Values estimated by a neural network for known or invented materials

| compound | space group | case | functional | remark | result |
|---|---|---|---|---|---|
| In0.6875Al0.3125P/In0.125Ga0.875As0.8125P0.1875 on InAs(110) | - | - | ML-HSE06 + SOC | this method failed a lab check | CBO (In₀.₁₂₅Ga₀.₈₇₅As₀.₈₁₂₅P₀.₁₈₇₅ relative to In₀.₆₈₇₅Al₀.₃₁₂₅P) -0.56 eV |
| Zn6Ag8C3S2Cl10 | P-1 | - | ML-r²SCAN+rVV10 | - | effective mass of holes 2.78 m_e |
| Li₅SiSb₄ (010) surface | P1̄ | - | ML-DFT (r2SCAN) | - | energy of hydrogen adsorption with the regularized-restored SCAN (r²SCAN) functional 0.06 eV |
| MgCd₈Cu₃O₁₂ | Fdd2 | calculated at 300 K | ML-DFT (r2SCAN) | - | lattice contribution to thermal conductivity in the isotopically pure limit 3.5 W/m-K |
| Mg₃ZrRh₂ | Amm2 | - | ML-DFT (r2SCAN) | - | bulk modulus B 92 GPa |
| LuAu₂ScS₄ | Pmc2₁ | - | ML-r²SCANh | - | static dielectric constant ε_0 13.2 |
| CdZnTe₂(110)–Ti₃Rh₅ interface | - | - | ML-DFT (r2SCAN) | - | interfacial energy 0.98 J m⁻² |
| SrV₂O₄ | I4₁/a | - | ML-DFT (r2SCAN) | - | static dielectric constant ε_0 13.6 |
| NiCuAl (112) surface | P4mm | - | ML-DFT (r2SCAN) | - | surface energy γ 1.81 J m⁻² |
| AgZn2AlS4 | I-42m | N on S's site | ML-hybrid DFT (HSE06) | further charges may be stable | (0/+) defect level above the top of the valence band 0.27 eV |
| β-Al0.75In0.25GaO3/β-Al1.25Ga0.75O3 on β-Ga2O3(−201) | - | - | an ML model of a dielectric-dependent hybrid + SOC | this method failed a lab check | VBO (β-Al₀.₇₅In₀.₂₅GaO₃ relative to β-Al₁.₂₅Ga₀.₇₅O₃) 0.34 eV |
| amorphous germanium-antimony-selenium-sulfur (6 at.% Ge, 39 at.% Sb, 48 at.% Se and 7 at.% S) | - | - | ML-r²SCAN with HSE06's shift | a learned potential made the glass; this method failed a lab check | predicted Tauc gap 1.25 eV |
| amorphous Zr0.9Ge0.1O1.9 on 4H-SiC | - | - | ML-r²SCAN with hybrid band edges | a learned potential made the glass; this method failed a lab check | conduction band offset (CBO, Zr₀.₉Ge₀.₁O₁.₉ relative to 4H-SiC) 0.41 eV |
| Pd dissolved in Ti at 650 K | - | - | ML-DFT (r2SCAN) | - | segregation free energy at grain boundaries (ΔF_seg) -0.32 eV |
| AlGa2Sb3 | I4mm | - | ML-r²SCAN+rVV10 | - | average lattice thermal conductivity κ_L at 300 K without isotope scattering (Boltzmann transport equation, r2SCAN) 26.3 W/m-K |
| TiW₆Se₈ (112̄0) surface | R3̄ | - | ML-RPBE | - | ΔE_ads(CH₃) at the RPBE level 0.77 eV |
| amorphous gallium-germanium-tellurium-selenium (12 at.% Ga, 13 at.% Ge, 23 at.% Te and 52 at.% Se) | - | - | ML-r²SCAN+D3 | a learned potential made the glass | predicted band gap excluding tail states 1.30 eV |
| AlGaN₂(0001̄)–TiIr interface | - | - | ML-DFT (r2SCAN) | - | interfacial energy 0.01 J m⁻² |
| NaScTeO₅ | P2₁/c | - | ML-DFT (r2SCAN) | - | effective mass of holes 5.0 m_e |
| MoSb14O24 | P1 | - | ML-hybrid DFT (HSE06) | - | predicted VBM–CBM gap 3.37 eV |
| LaMnInS3 | P-1 | - | ML-r²SCAN+rVV10 | - | effective mass of holes 1.55 m_e |
| ZrNCl monolayer/Ag(111) interface | - | - | ML-r²SCAN+rVV10 | - | rigid work of separation 0.42 J m⁻² |
| K4V2O7 | Cm | - | ML-DFT (r2SCAN) | - | effective mass of electrons 9.0 m_e |
| Mn3Sn | P63/mmc | neutral Mn vacancy, Mn-rich | ML-DFT (r2SCAN) | - | energy of formation 0.71 eV |
| USi2 | P6222 | - | ML-DFT (r2SCAN) | - | average linear thermal expansion coefficient at 300 K 10.5 ×10⁻⁶ K⁻¹ |
| MgGaAlO4 | Imma | Mg on Al's site | ML-r²SCAN with HSE06 band edges | further charges may be stable | (0/+) defect level above the top of the valence band 0.62 eV |
| FeAl2 | I4/mmm | Fe migration by the interstitial mechanism, path: the easiest | ML-r²SCAN on a learned potential's paths | - | migration barrier 0.81 eV |
| Sb₆O₇(SO₄)₂ | Ccc2 | O_S, optimal growth conditions for forming the defect | ML-r²SCAN with HSE06 band edges | further charges may be stable | defect formation energy at mid-gap 4.44 eV |
| AgCoF₄ | P1̄ | - | ML-r²SCAN+U | - | effective mass of holes 6.6 m_e |
| Yb₃Mn₂O₆ | I4/mmm | - | ML-r²SCAN+U | without LO-TO splitting | top zone-centre optical mode 560 1/cm |
| Na₂Pb(LaO₃)₂ (112̄0) surface | R3̄ | - | an ML model of the study of adsorption in HSE06 (starting from r²SCAN's structures) | - | E_ad of F using HSE06 0.54 eV |
| LiNb₁₃O₃₃ | P2₁/c | - | ML-DFT (r2SCAN) | - | bulk modulus B 127 GPa |